Task: estimate the ML-r2SCAN with HSE06 band edges result for substitutional Fe on the Nb site in Nb₂Ba₄TeO₁₂ in R3m, #160 (remark: further charges may be stable).
Answer: transition level above valence band (0/-1) 1.25 eV

Q: What does ML-HSE06 hybrid DFT give for substitutional N on the S site in Zn₄P₆S₁₈ in C2/m, #12 (remark: further charges may be stable)?
A: The transition level above valence band (0/-1) is 0.70 eV.